Crystal, Symmetry, Functional, Remark, Result
"a-Ga–Si–Sb–Se (34 at.% Ga, 15 at.% Si, 10 at.% Sb and 41 at.% Se)", -, ML-r2SCAN+D3, a learned potential made the glass, E_form -0.35 eV per atom
Sc4TaC3SBr, #160, ML-r2SCAN meta-GGA, -, shear modulus G 93 GPa
Li3PO4, #15, ML-r2SCAN meta-GGA, -, low-frequency dielectric constant 5.40
Ca5Be3Fe4Ge4 (201), #51, ML-RPBE, -, RPBE-calculated nitrogen adsorption energy ΔE_N* -1.17 eV
SrY3In7Ag12Pd2, #1, ML-r2SCAN meta-GGA, -, plasma frequency 3.75 eV
RbSbO3, #163, ML-r2SCAN meta-GGA, -, low-frequency dielectric constant 7.5
bilayer AgSbP2Se6 (group 148), -, ML-r2SCAN+rVV10, this method failed a lab check, energy per unit area required to separate the layers 0.270 J/m²
InAs (100) contacted by Nb3Au2, -, ML-r2SCAN with HSE06 band edges, this method failed a lab check, barrier height ΦBn -0.38 eV
GaAs0.5625Sb0.4375/GaSb on GaAs(001), -, ML-HSE06+SOC, this method failed a lab check, band offset VBM(GaAs0.5625Sb0.4375) − VBM(GaSb) -0.55 eV
Si0.8Pr0.2O1.9/GaN interface, -, ML-r2SCAN with hybrid band edges, a learned potential made the glass; this method failed a lab check; 4f levels left out, band offset CBM(Si0.8Pr0.2O1.9) − CBM(GaN) 3.47 eV
Cs2S3, #109, ML-r2SCAN meta-GGA, -, estimated energy gap 1.79 eV
ordered AlTe0.5Se0.5, #221, ML-HSE06 hybrid DFT, -, estimated energy gap 0.00 eV